potassium metaantimonate/calcium stannate interface grown on AgTaO3(001)
functional: an ML model of a dielectric-dependent hybrid with spin–orbit coupling
remark: this method failed a lab check
valence band offset (KSbO3 relative to CaSnO3): 0.3 eV

BiGaO3/K0.5Ag0.5TaO3 on KTaO3(001)
functional: an ML model of a dielectric-dependent hybrid with spin–orbit coupling
remark: this method failed a lab check
valence band offset (BiGaO3 relative to K0.5Ag0.5TaO3): 0.6 eV

Sr0.5Pb0.5Sn0.5Ti0.5O3/potassium niobate interface grown on SrZr0.75Sn0.25O3(001)
functional: an ML model of a dielectric-dependent hybrid with spin–orbit coupling
remark: this method failed a lab check
valence band offset (Sr0.5Pb0.5Sn0.5Ti0.5O3 relative to KNbO3): 0.3 eV

KxNa1−xTaO3 (x = 0.5)/LaxBi1−xAlO3 (x = 0.5) interface grown on KNbO3(001)
functional: an ML model of a dielectric-dependent hybrid with spin–orbit coupling
remark: this method failed a lab check
valence band offset (K0.5Na0.5TaO3 relative to La0.5Bi0.5AlO3): -0.3 eV

β-AlIn0.25Ga0.75O3/β-In0.25Ga1.75O3 on β-Al1.5In0.25Ga0.25O3(010)
functional: an ML model of a dielectric-dependent hybrid with spin–orbit coupling
remark: this method failed a lab check
valence band offset (β-AlIn0.25Ga0.75O3 relative to β-In0.25Ga1.75O3): -0.1 eV

K0.5Na0.5Ta0.5Sb0.5O3/lead metastannate interface grown on Ba0.5Ca0.5Hf0.5Ti0.5O3(001)
functional: an ML model of a dielectric-dependent hybrid with spin–orbit coupling
remark: this method failed a lab check
valence band offset (K0.5Na0.5Ta0.5Sb0.5O3 relative to PbSnO3): -1.0 eV

β-Al0.75In0.25GaO3/β-Al0.75In0.5Ga0.75O3 on β-Ga2O3(001)
functional: an ML model of a dielectric-dependent hybrid with spin–orbit coupling
remark: this method failed a lab check
valence band offset (β-Al0.75In0.25GaO3 relative to β-Al0.75In0.5Ga0.75O3): -0.1 eV

β-(AlxGa1−x)2O3 (x = 0.625)/β-Al1.25In0.25Ga0.5O3 interface grown on β-Al0.25Ga1.75O3(010)
functional: an ML model of a dielectric-dependent hybrid with spin–orbit coupling
remark: this method failed a lab check
valence band offset (β-Al1.25Ga0.75O3 relative to β-Al1.25In0.25Ga0.5O3): 0.1 eV

SrZrxGe1−xO3 (x = 0.25)/SrxPb1−xZrO3 (x = 0.5) interface grown on SrTiO3(001)
functional: an ML model of a dielectric-dependent hybrid with spin–orbit coupling
remark: this method failed a lab check
valence band offset (SrZr0.25Ge0.75O3 relative to Sr0.5Pb0.5ZrO3): -1.1 eV

PbHf0.5Ge0.5O3/BaTiO3 on YInO3(001)
functional: an ML model of a dielectric-dependent hybrid with spin–orbit coupling
remark: this method failed a lab check
valence band offset (PbHf0.5Ge0.5O3 relative to BaTiO3): 0.5 eV

β-AlGaO3/β-AlxIn1−xGaO3 (x = 0.75) interface grown on β-Al2O3(−201)
functional: an ML model of a dielectric-dependent hybrid with spin–orbit coupling
remark: this method failed a lab check
valence band offset (β-AlGaO3 relative to β-Al0.75In0.25GaO3): -0.3 eV

silver niobate/LaAlxGa1−xO3 (x = 0.5) interface grown on Ba0.5Ca0.5TiO3(001)
functional: an ML model of a dielectric-dependent hybrid with spin–orbit coupling
remark: this method failed a lab check
valence band offset (AgNbO3 relative to LaAl0.5Ga0.5O3): 0.9 eV

β-(AlxGa1−x)2O3 (x = 0.375)/β-AlxIn1−xGaO3 (x = 0.5) interface grown on β-Ga2O3(−201)
functional: an ML model of a dielectric-dependent hybrid with spin–orbit coupling
remark: this method failed a lab check
valence band offset (β-Al0.75Ga1.25O3 relative to β-Al0.5In0.5GaO3): -0.5 eV

CaxPb1−xSnO3 (x = 0.5)/BaxPb1−xTiO3 (x = 0.5) interface grown on GdScO3(001)
functional: an ML model of a dielectric-dependent hybrid with spin–orbit coupling
remark: this method failed a lab check
valence band offset (Ca0.5Pb0.5SnO3 relative to Ba0.5Pb0.5TiO3): -0.2 eV

LaAl0.5Lu0.5O3/NaSbO3 on PbTiO3(001)
functional: an ML model of a dielectric-dependent hybrid with spin–orbit coupling
remark: this method failed a lab check
valence band offset (LaAl0.5Lu0.5O3 relative to NaSbO3): 0.9 eV

LaLuO3/Ba0.5Pb0.5HfO3 on BaZrO3(001)
functional: an ML model of a dielectric-dependent hybrid with spin–orbit coupling
remark: this method failed a lab check
valence band offset (LaLuO3 relative to Ba0.5Pb0.5HfO3): 0.0 eV

BaxPb1−xSnO3 (x = 0.5)/BiAlxSc1−xO3 (x = 0.25) interface grown on NaTaO3(001)
functional: an ML model of a dielectric-dependent hybrid with spin–orbit coupling
remark: this method failed a lab check
valence band offset (Ba0.5Pb0.5SnO3 relative to BiAl0.25Sc0.75O3): -0.7 eV

β-AlxIn1−xGaO3 (x = 0.75)/β-Al1.5In0.25Ga0.25O3 interface grown on β-Al0.75Ga1.25O3(−201)
functional: an ML model of a dielectric-dependent hybrid with spin–orbit coupling
remark: this method failed a lab check
valence band offset (β-Al0.75In0.25GaO3 relative to β-Al1.5In0.25Ga0.25O3): 0.2 eV

BiGaO3/potassium niobate interface grown on BaSnO3(001)
functional: an ML model of a dielectric-dependent hybrid with spin–orbit coupling
remark: this method failed a lab check
valence band offset (BiGaO3 relative to KNbO3): 0.5 eV

SrSnxTi1−xO3 (x = 0.75)/BaZrxTi1−xO3 (x = 0.75) interface grown on K0.5Ag0.5Ta0.75Sb0.25O3(001)
functional: an ML model of a dielectric-dependent hybrid with spin–orbit coupling
remark: this method failed a lab check
valence band offset (SrSn0.75Ti0.25O3 relative to BaZr0.75Ti0.25O3): -0.2 eV

lanthanum lutetium oxide/barium zirconate interface grown on LaScO3(001)
functional: an ML model of a dielectric-dependent hybrid with spin–orbit coupling
remark: this method failed a lab check
valence band offset (LaLuO3 relative to BaZrO3): 0.8 eV

β-Al0.25In0.25Ga1.5O3/β-(InxGa1−x)2O3 (x = 0.125) interface grown on β-Al0.5Ga1.5O3(−201)
functional: an ML model of a dielectric-dependent hybrid with spin–orbit coupling
remark: this method failed a lab check
valence band offset (β-Al0.25In0.25Ga1.5O3 relative to β-In0.25Ga1.75O3): 0.0 eV

sodium niobate/lanthanum scandate interface grown on SrTiO3(001)
functional: an ML model of a dielectric-dependent hybrid with spin–orbit coupling
remark: this method failed a lab check
valence band offset (NaNbO3 relative to LaScO3): -0.2 eV

KTaxNb1−xO3 (x = 0.75)/strontium germanate interface grown on KNbO3(001)
functional: an ML model of a dielectric-dependent hybrid with spin–orbit coupling
remark: this method failed a lab check
valence band offset (KTa0.75Nb0.25O3 relative to SrGeO3): -0.4 eV